# A fitted model's guesses for real and hypothetical materials

ML-r²SCAN run on PdNb(PO4)2 [C2/m] finished: distance to the next valence band = 0.33 eV
ML-r²SCAN run on Co3GeSe5 [P2/m] finished: states at Fermi level = 0.26 per eV per atom